- AsBrHg₃Se₄ (#186): ML-r2SCAN+rVV10 hole mass 1.45 m_e
- BaHgS₂ (#33): ML-B3LYP (remark: without LO-TO splitting) top optical phonon 330 cm-1
- elemental bismuth-II, dilute Pt solute: ML-r2SCAN+rVV10 heat of solution from its element 0.30 eV
- Sr3Al4PtO11 (Pc): ML-r2SCAN meta-GGA energy of formation -2.90 eV/atom
- BaSi6 on 4H-SiC(000-1): ML-r2SCAN with HSE06 band edges (remark: this method failed a lab check) electron barrier 1.56 eV
- Hf₄SbSr₅Te₁₃ (#148): ML-r2SCAN+rVV10 plasma frequency 1.39 eV
- silicon(IV) sulfide (#14), iodine dopant on a sulfur site (I_S): ML-HSE06 hybrid DFT (remark: further charges may be stable) transition level above valence band (+1/0) 2.59 eV
- ZnTe₀.₅S₀.₅/Al₀.₅₆₂₅In₀.₄₃₇₅As, strained to InP (001): ML-HSE06 with spin–orbit coupling (remark: this method failed a lab check) hole barrier from the first layer into the second -0.13 eV
- AlInO3 (R-3), In vacancy, in the growth that favours it most: ML-r2SCAN with HSE06 band edges (remark: further charges may be stable) formation energy with Fermi level in mid gap 4.02 eV
- PbS₇Zn₄ (#164): ML-r2SCAN+rVV10 bulk modulus 50.3 GPa
- monolayer PtSe2 on Os(10-10): ML-r2SCAN+rVV10 unrelaxed work of separation 2.44 J/m²
- Au(111) bonded to delafossite-type PdCoO₂(011̄2): ML-r2SCAN+rVV10 (remark: this method failed a lab check) work of separation 1.44 J/m²
- RhPb₂ in contact with AlGaAs₂(001): ML-r2SCAN meta-GGA interface energy 0.67 J/m²
- olivine-type LiO₄ScSi: ML-r2SCAN meta-GGA bulk modulus 116 GPa
- dithulium trisulfide (#71): ML-DD-RSH-CAM with spin-orbit coupling (remark: 4f levels left out) predicted band gap 3.12 eV
- CsGeSbTe₃ (#11): ML-r2SCAN+rVV10 mean electron mass 0.28 m_e
- rock-salt NdTe(100) on tetragonal Nb₃Si(100), lattice match 4: ML-r2SCAN+rVV10 (remark: this method failed a lab check) work of separation 1.91 J/m²
- a-FeSiB (atomic ratio Fe:Si:B = 55:11:34): ML-r2SCAN meta-GGA (remark: a learned potential made the glass) formation energy -0.04 eV/atom
- B₆CaK₅O₁₂ (#1): ML-r2SCAN+U shear modulus 16.5 GPa
- Co₃Cs₂Cu₃S₈Tl₂ (#72), at T = 300 K: ML-r2SCAN meta-GGA isotopically pure lattice thermal conductivity 0.62 W/(m K)
- AsBaLi (#62): ML-DD-RSH-CAM with spin-orbit coupling predicted band gap 1.40 eV
- ErF₆Rh (#2): ML-r2SCAN meta-GGA bulk modulus 30.5 GPa
- Ga₃Pt₇ (#12): ML-r2SCAN meta-GGA phonon-limited resistivity at 300 K 45.6 μΩ cm
- Al₀.₈₇₅Ga₀.₁₂₅As₀.₆₈₇₅P₀.₃₁₂₅/AlAs, strained to GaAs (001): ML-HSE06 with spin–orbit coupling (remark: this method failed a lab check) hole barrier from the first layer into the second -0.03 eV